Neural-network predictions

SnICl (space group Pnma) by ML-r2SCAN+rVV10 and r2SCAN -> electron-polaron mass m_pol 1.24 mₑ
ordered Cd0.25Zn0.75Se (space group P-43m) by ML-DFT (r2SCAN) -> electron-polaron mass m_pol 0.124 mₑ
O11S2V2 (space group C2/c) by ML-DFT (r2SCAN) -> electron-polaron mass m_pol 11.7 mₑ
Al4As4CdS (space group R3m) by ML-DFT (r2SCAN) -> electron-polaron mass m_pol 0.347 mₑ
La2O7Pb4 (space group P-1) by ML-r2SCAN+U -> electron-polaron mass m_pol 1.40 mₑ
AsGaMnO4 (space group Ccc2) by ML-DFT (r2SCAN) -> electron-polaron mass m_pol 0.69 mₑ
Sc2Se4Sn (space group Fd-3m) by ML-r2SCAN+rVV10 and r2SCAN -> electron-polaron mass m_pol 0.63 mₑ
InO6WY (space group P-31c) by ML-DFT (r2SCAN) -> electron-polaron mass m_pol 1.82 mₑ
AsB3O6 (space group C2) by ML-DFT (r2SCAN) -> electron-polaron mass m_pol 3.59 mₑ
Ag4MoN2O2 (space group P-1) by ML-DFT (r2SCAN) -> electron-polaron mass m_pol 1.35 mₑ
BaO9Si3TlY (space group P-1) by ML-DFT (r2SCAN) -> electron-polaron mass m_pol 3.01 mₑ
S3Sc2SeZn (space group I222) by ML-DFT (r2SCAN) -> electron-polaron mass m_pol 0.48 mₑ
RaZn3ScGaO7 (space group P63mc) by ML-DFT (r2SCAN) -> electron-polaron mass m_pol 0.46 mₑ
SmLaO3 (space group Pnma) by ML-DFT (r2SCAN) -> electron-polaron mass m_pol 5.8 mₑ
MgCd2BePo4 (space group I-4) by ML-r2SCAN+rVV10 and r2SCAN -> electron-polaron mass m_pol 0.074 mₑ
CaHgSTe (space group P3m1) by ML-r2SCAN+rVV10 and r2SCAN -> electron-polaron mass m_pol 0.172 mₑ
GaGeHgSe5Zn3 (space group P-1) by ML-DFT (r2SCAN) -> electron-polaron mass m_pol 0.224 mₑ
MoO6SrTe (space group P-421m) by ML-r2SCAN+rVV10 and r2SCAN -> electron-polaron mass m_pol 8.5 mₑ
AsInSZn (space group R3m) by ML-DFT (r2SCAN) -> electron-polaron mass m_pol 0.098 mₑ
AlCaHfLaO6 (space group P21) by ML-DFT (r2SCAN) -> electron-polaron mass m_pol 4.8 mₑ
O6PtSrTe (space group P312) by ML-DFT (r2SCAN) -> electron-polaron mass m_pol 5.4 mₑ
Bi2OF4 (space group C2/c) by ML-DFT (r2SCAN) -> electron-polaron mass m_pol 3.56 mₑ
lutetium orthoborate (LuBO3) (space group P-62c) by ML-DFT (r2SCAN) -> electron-polaron mass m_pol 0.91 mₑ
Gd2Y4Cu3Pd3O12 (space group P-6m2) by ML-DFT (r2SCAN) -> electron-polaron mass m_pol 2.16 mₑ
Al4LaO12Sc3 (space group R32) by ML-DFT (r2SCAN) -> electron-polaron mass m_pol 10.2 mₑ
H3LiO6Te2 (space group Pc) by ML-DFT (r2SCAN) -> electron-polaron mass m_pol 5.4 mₑ
Cu2MgSSe3Si (space group Cm) by ML-DFT (r2SCAN) -> electron-polaron mass m_pol 0.202 mₑ
BeN2Ti (space group P-4m2) by ML-DFT (r2SCAN) -> electron-polaron mass m_pol 0.75 mₑ
C7H6ClNO2 (space group P-1) by ML-DFT (r2SCAN) -> electron-polaron mass m_pol 6.6 mₑ
calcium pyrotantalate (Ca2Ta2O7) (space group Imma) by ML-DFT (r2SCAN) -> electron-polaron mass m_pol 1.57 mₑ
CuErPo2 (space group Cmm2) by ML-DFT (r2SCAN) -> electron-polaron mass m_pol 0.44 mₑ
Ba2HfN4Ti (space group P4mm) by ML-DFT (r2SCAN) -> electron-polaron mass m_pol 0.52 mₑ